Machine-learning estimates, not calculations

{"compound": "SiC", "space_group": "#216", "system": "interstitial N (N_i) diffusion, 3C, charge state +3", "method": "surrogate r2SCAN meta-GGA", "migration barrier [eV]": 2.28}
{"compound": "TiO2", "space_group": "P42/mnm", "system": "Be migration by the vacancy mechanism, rutile, on Ti's site, paired with a vacancy of Ti, charge -6", "method": "estimated HSE06 hybrid DFT", "migration barrier [eV]": 1.45}